{"formula": "non-crystalline Si₈As₁₀Te₂₅Se₅₇", "xc": "ML-r²SCAN+rVV10", "remark": "a learned potential made the glass", "density ρ [g cm⁻³]": 4.53}
{"formula": "orthorhombic Ag₂BaSnS₄(001)/perovskite GdGaO₃(001) heterointerface, fit 3", "xc": "ML-r²SCAN+rVV10 with HSE06 band edges", "remark": "4f levels left out", "valence band offset (film relative to the substrate) [eV]": 2.71}
{"formula": "C₁₀H₁₄Br₂Tl", "sg": "P1̄, #2", "xc": "ML-HSE06", "estimated Eg [eV]": 3.80}
{"formula": "CdS0.9375Te0.0625/In0.0625Al0.9375As on InP(110)", "xc": "ML-HSE06 + spin-orbit coupling", "remark": "this method failed a lab check", "conduction band offset (second layer relative to the first layer) [eV]": 0.90}
{"formula": "a-Cu₅₉Zn₂₂Al₁₁Nb₈", "xc": "ML-r2SCAN", "remark": "a learned potential made the glass", "density ρ [g cm⁻³]": 7.89}
{"formula": "a-Zr₀.₈Ga₀.₂O₁.₉/GaSb gate stack", "xc": "ML-r²SCAN with hybrid band edges", "remark": "a learned potential made the glass; this method failed a lab check", "conduction band offset (insulator relative to the semiconductor) [eV]": 1.73}
{"formula": "Zr₁₀Co₅Bi₁₀Ir₃O₂", "sg": "P1, #1", "xc": "ML-r2SCAN", "remark": "without LO-TO splitting", "highest optical phonon frequency at Γ [cm⁻¹]": 347}
{"formula": "AgLa₂AsTe₂", "sg": "R3̄m, #166", "xc": "ML-r²SCAN+rVV10, quasi-harmonic to first order", "αV/3 at 300 K (r2SCAN) [ppm/°C]": 12.7}